Rough figures, taken from calculations and perturbed at random.

For GaAs on Ge(001) with Pb incorporated on Ge sites at the interface (sheet concentration of 1.55×10¹⁴ atoms/cm²), approximate HSE06 gives the segregation energy (from the interior of Ge) as about -0.3 eV.
For single-layer MoSSe (S side down) on a Td-MoTe2 electrode, we find the approximate r2SCAN+rVV10 unrelaxed work of separation to be 0.2 J/m².
With exchange and correlation described by approximate HSE06, the segregation energy (from the interior of Al0.25Ga0.75As) for zinc sitting on aluminum or gallium sites where the Al0.25Ga0.75As layer meets the underlying GaAs(001) (sheet concentration of 1.56×10¹⁴ atoms/cm²) is about -0.1 eV.
For ScSi on top of Si(111), with Ca segregated at the interface (remark: this method failed its lab check), approximate r2SCAN with HSE06 band edges gives the hole barrier as 0.89 eV.
The approximate HSE06 transition level below conduction band (0/-1) for a nitrogen dopant on an oxygen site complexed with an aluminum dopant on an indium site in bixbyite In2O3 is about 0.33 eV.
The approximate r2SCAN+rVV10 with HSE06 band edges hole barrier from the lower sheet into the upper for monolayer ZrSe3 stacked on monolayer HfS2 (remark: this method failed a lab check: barrier for holes) is about -0.84 eV.
In the case of sulfur sitting on arsenic or phosphorus sites where the In0.5Al0.5As layer meets the underlying InP(001) (sheet concentration of 1.43×10¹⁴ atoms/cm²), the segregation energy (from the interior of InP) from approximate r²SCAN is 0.0 eV.
Here the binding energy (positive if they attract) (Fermi level at the conduction band's bottom) for a fluorine dopant on an oxygen site complexed with a fluorine dopant on an oxygen site in bixbyite In2O3 (Ia-3) is given by approximate HSE06 as about -0.61 eV.
The approximate r²SCAN result for the transition level above valence band (+2/0) of phosphorus on the indium site complexed with a nitrogen dopant on a phosphorus site in cubic InP (F-43m) is about 0.79 eV.
For the binding energy (positive if they attract) (Fermi level at mid-gap) for an indium dopant on a gallium site complexed with a chlorine dopant on an oxygen site in monoclinic Ga2O3, the approximate HSE06 value is -0.24 eV.
The approximate HSE06 result for the binding energy (positive if they attract) (between neutral defects) of a hydrogen interstitial defect complexed with a beryllium dopant on a boron site in cubic BN (F-43m) is 5.7 eV.
The electron barrier that approximate r2SCAN+rVV10 with HSE06 band edges assigns to ZnO(10−10) covered by Ir(001) is 0.54 eV.
According to approximate r²SCAN, the segregation energy (from the interior of Si) for Sn substituting for Ge or Si at the Si0.5Ge0.5/Si(111) heterointerface (sheet concentration of 1.95×10¹⁴ atoms/cm²) (remark: the alloy is an ordered stand-in) equals about -0.02 eV.
The table lists the approximate r2SCAN+rVV10 work of separation for a LaSb(100)/AlInP2(001) [zincblende (100)] stack (remark: this method failed a lab check: work of separation) as about 0.78 J/m².
At the approximate r2SCAN+rVV10 with HSE06 band edges level, the electron barrier from the lower sheet into the upper for Mo0.5W0.5S2 on MoSe2 is about -0.5 eV.
As for monolayer HfSSe stacked on monolayer MoSeTe (remark: unreliable, as it has next to no gap), the electron barrier from the lower sheet into the upper with approximate r2SCAN+rVV10 with HSE06 band edges comes out at -1.0 eV.
In this work, the top of the highest hop in which the guest moves for vacancy-mediated hafnium diffusion on the titanium sublattice in rutile TiO2 (P42/mnm, -4 charge state) at the approximate r²SCAN level is 2.7 eV.
Going by approximate r2SCAN+rVV10 with HSE06 band edges, the conduction offset (film less substrate) for P-3m1 BaMg2As2(0001) on Pnma LaYO3(110) should be -1.62 eV.
